compound; space group; method; predicted band gap [eV]
monoclinic TlNpIn2H6; C2/m; ML-HSE; 0.77
Sr2BaZnSb2F2; P-4m2; ML-HSE; 1.07
monoclinic K3Na21B8N16; Pm; ML-HSE; 2.56
triclinic Ca3Ti4SnO13; P-1; ML-HSE; 4.57
monoclinic C12H14Cl2I4O2Pb; P2_1/c; ML-HSE; 3.15
triclinic Na2Mg2GeB23N; P-1; ML-HSE; 2.35
monoclinic Ge2BiSb4Pd10Au; P2/m; ML-HSE; 0.00
orthorhombic ZrAlV9Pb2S8; Cmc2_1; ML-HSE; 0.53